Compound & Symmetry & Theory & Phonon cut-off frequency ν_max [cm⁻¹] \\
\hline
Na14Ni2O9 & P-3 & ML-r²SCAN+U & 598 \\
Ti₃GaC₂ MAX phase & - & ML-DFT-r2SCAN & 712 \\
orthorhombic Li₂GeSeS₂ & Cmc2₁, No. 36 & ML-DFT-r2SCAN & 471 \\
rhombohedral Mg₂ZnN₂ & R-3m, No. 166 & ML-DFT-r2SCAN & 828 \\
trigonal cesium hexachloroiridate(IV) & P-3m1, No. 164 & ML-DFT-r2SCAN & 324 \\
orthorhombic Na₃LiAl₄S₈ & Pna2₁, No. 33 & ML-DFT-r2SCAN & 542 \\
Ca2MoF8 & C2/m & ML-r²SCAN+U & 643 \\
Ba6CaTa5Al3O24 & P21/c & ML-DFT-r2SCAN & 899 \\
monoclinic LaGaGe₂ & Pm, No. 6 & ML-r²SCAN+rVV10 & 240 \\
triclinic manganese fluorosilicate & P-1, No. 2 & ML-r²SCAN+U & 859 \\
rhombohedral LiBiSe₂ & R-3m, No. 166 & ML-DFT-r2SCAN & 267 \\
tetragonal Ba₆Zr₄As₂S₁₅O₂ & P4/nmm, No. 129 & ML-DFT-r2SCAN & 662 \\
Sr3MoO6 & R-3 & ML-DFT-r2SCAN & 736 \\
orthorhombic LaSi₆N₈ & Imm2, No. 44 & ML-DFT-r2SCAN & 1138 \\
Sb2Te3 & Pnma & ML-r²SCAN+rVV10 & 179 \\
rhombohedral Ag₃SCl & R3, No. 146 & ML-DFT-r2SCAN & 290 \\